{"compound": "K2Hf3OF12", "space_group": "R-3m, rhombohedral", "system": "temperature: 300 K", "method": "ML-DFT-r2SCAN", "specific-heat-weighted anharmonic phonon linewidth in percent of frequency": 3.52}
{"compound": "InNbO3", "space_group": "C2/m, monoclinic", "method": "ML-DFT-r2SCAN", "frequency of the highest polar LO mode [cm⁻¹]": 887}